crystal	symmetry	system	theory	remark	result
amorphous In38Zn30Si24W8 oxide	-	-	ML-r2SCAN	a learned potential made the glass	ε_s 12.0
Bi2Se3	R-3m	Pb on Bi's site	ML-HSE06	further charges may be stable	trap level E_t − E_v (0/−) 0.00 eV
K3Dy7Te2S10	C2/m	-	ML-r2SCAN	-	isotopically pure average lattice thermal conductivity at 300 K (r2SCAN, BTE) 2.30 W/mK
MgAg₈Sn₂	Immm, no. 71	-	ML-HSE06	-	predicted electronic band gap 0.00 eV